# Values estimated by a neural network for possibly hypothetical materials (not calculations)

Formula & Symmetry & System & Functional & ΔEf [eV] \\
\hline
CdMn₇Se₈ & F4̄3m, no. 216 & neutral Mn vacancy, manganese-rich environment & ML-DFT (r2SCAN) & 3.29 \\